Rough figures, taken from calculations and perturbed at random.

Method: approximate HSE06; property: E_bind (positive means attraction) for Fermi level at the host's own trapped hole's level; structure: the Li-Al pair (Li(i)–Al(Hf)) in monoclinic HfO2 (P2_1/c) (remark: the host may rearrange around Al_Hf(+1)); value: 0.2 eV.
Approximate HSE06 puts the E_bind (positive means attraction) for neutral defects for the Cl-Ge pair (Cl(i)–Ge(Si)) in diamond cubic Si at -0.13 eV.
Within approximate r²SCAN, the upper bound on the migration barrier in the (1 0 0) plane for diffusion of Zr-site La via Zr vacancies in monoclinic ZrO2 (q = -5) comes to 3.4 eV.
Estimated E_bind (positive means attraction) for neutral defects for the vacancy-Be pair (Vac(Ga)–Be(Ga)) in monoclinic Ga2O3 (remark: Be_Ga–v_Ga(0) can rearrange into a lower defect; Be_Ga–v_Ga can rearrange into a lower defect; v_Ga can rearrange into a lower defect) (approximate HSE06): about 1.27 eV.
The approximate HSE06 functional places the (1+/0) CTL above the VBM for the H-Al pair (H(i)–Al(Ti)) in anatase (TiO2) at about 0.57 eV.
Our approximate r2SCAN+rVV10 with HSE06 band edges estimate of the conduction band offset (SnSe relative to PbI2) for a vertical SnSe/PbI2 heterostructure of monolayers is about 1.44 eV.
The E_bind (positive means attraction) for neutral defects that approximate HSE06 assigns to Ga on Hf's site next to Si on Hf's site in HfZrO4 (Pc, an ordered alloy) is 1.04 eV.
Approximate HSE06 three-dimensional migration energy for C(i) diffusion in corundum Al2O3 (q = -2): 2.0 eV.
Evaluating the metastable (2-/3-) CTL above the VBM for the H-vacancy pair (H(i)–Vac(Ca)) in fluorite CaF2 (remark: v_Ca–H_i(-3) may not be converged) with approximate HSE06 gives 6.5 eV.
For InP0.6875Sb0.3125/AlSb on InAs0.8125Sb0.1875(001), we find the approximate HSE06 with spin–orbit coupling conduction band offset (AlSb relative to InP0.6875Sb0.3125) to be 1.23 eV.
Going by approximate r2SCAN+rVV10 with HSE06 band edges, the conduction band offset (AlN relative to Al4CO4) for P6_3mc AlN(10-10) on Cmc2_1 Al4CO4(110) should be 0.76 eV.
Entry for the vacancy-Al pair (Vac(In)–Al(Zn)) in InGaZnO4 (P2/m, an ordered alloy) (remark: Al_Zn–v_In can rearrange into a lower defect): approximate HSE06 E_bind (positive means attraction) for n-type limit, E_F = E_c = 0.94 eV.
We report the approximate HSE06 dopant energy at the interface relative to that in bulk GaAs for Mn in place of Ga or In at the interface of In0.5Ga0.5P on GaAs(001) (1.56×10¹⁴ per cm²) as -0.16 eV.
The approximate r²SCAN functional places the dopant energy at the interface relative to that in bulk Al0.25Ga0.75As for Bi substituting for As at the Al0.25Ga0.75As/GaAs(001) heterointerface (1.56×10¹⁴ per cm²) at about -0.11 eV.
The approximate HSE06 data give the migration energy in the (1 0 0) plane for Zn(i) diffusion in monoclinic ZrO2 (q = +2) as about 2.2 eV.
Note that the approximate HSE06 with spin–orbit coupling conduction band offset (In0.6875Ga0.3125As relative to AlAs0.4375Sb0.5625) for the AlSb0.5625As0.4375/Ga0.3125In0.6875As heterojunction grown on InP(110) is about -0.92 eV.
